Machine-learned estimates follow: all values approximate what the named method would give, and none is a calculation or measurement. Some random noise has been added.

The sequential binding energy (energy with which the preformed neutral cluster holds one further neutral interstitial) that ML-estimated HSE06 assigns to germanium containing interstitial Zr attached to a vacancy whose nearest neighbours include three Bi is about 1.4 eV.
Entry for substitutional Ni on the Ge site in the first coordination shell of interstitial Al in SiGe: ML-estimated HSE06 neutral-state binding energy = 2.7 eV.
Our ML-estimated HSE06 estimate of the neutral-state binding energy for one Sb atom in place of a host Ge atom and Mg occupying one Ge site side by side in SiGe, ordered as zinc blende (the real alloy is random) is about 1.2 eV.
This section concerns Mn at an interstitial site adjacent to Sn on the Ge sublattice in SiGe, whose binding energy (separated minus paired, all defects neutral) in ML-estimated HSE06 is 0.34 eV.
According to ML-estimated HSE06, the defect binding energy (pair and separate parts all uncharged, positive means bound) for the nearest-neighbour configuration of one Ba atom in place of a host Ge atom and Ga occupying one Ge site in Ge (Fd-3m) equals about 0.8 eV.
Our ML-estimated HSE06 estimate of the neutral-pair binding energy (positive when the pair is more stable than its separate neutral parts) for SiGe with H substituting for Ge sitting right next to an extra H atom between lattice sites is about 2.5 eV.
